Properties predicted by machine learning for possibly hypothetical materials.

ML-r2SCAN run on Sc3Si6N11 [P4bm], (100) surface finished: surface energy = 2.15 J/m2
ML-PBEsol run on Pr3ThTi6C3N2 [P-6m2], (10-11) surface finished: surface energy = 1.59 J/m2
ML-LDA run on La2Zr3Ge4 [Pnma], (011) surface finished: surface energy = 1.54 J/m2
ML-r2SCAN run on TiZnGa2 [Pmma], (001) surface finished: surface energy = 1.28 J/m2